Values estimated by a neural network for possibly hypothetical materials.

ML-r²SCAN+rVV10 gives a rhombohedral MgPdF6 (0001)/orthorhombic RbO (011) junction a shortest film–substrate distance of 2.52 Å.

ML-r²SCAN+rVV10 gives F-43m AlAs(110) on P21/c Ag2SiS3(001) a shortest film–substrate distance of 2.34 Å.

ML-r²SCAN+rVV10 gives a bct In (101)/tetragonal Si3Ge (112) [diamond structure (110)] junction, coincidence cell 4 a shortest film–substrate distance of 2.65 Å.

ML-r²SCAN+rVV10 predicts that Fm-3m PrH2(110) on Cmcm CrB(111) has a shortest film–substrate distance of 1.98 Å.

ML-r²SCAN+rVV10 gives a ζ-Fe2N-type V2C (010)/Pt3B (110) (Pnma) junction a shortest film–substrate distance of 1.85 Å.

ML-r²SCAN+rVV10 predicts that a cubic HfO2 (111)/BaAgAs (0001) (P63/mmc) junction has a shortest film–substrate distance of 2.87 Å.

ML-r²SCAN+rVV10 predicts that a tetragonal TaMoN (001)/orthorhombic Si2N2O (010) junction has a shortest film–substrate distance of 1.84 Å.

ML-r²SCAN+rVV10 gives a rhombohedral Fe2O3 (01-12)/orthorhombic Y3GaO6 (110) junction a shortest film–substrate distance of 1.96 Å.